Machine-learning estimates, not calculations

The molybdenum–oxygen complex (Mo(Hf)–O(i)) in monoclinic HfO2 [#14] was studied in ML-HSE06 (remark: shallow levels aren't counted), where its (2+/0) transition level above the valence band equals 1.73 eV.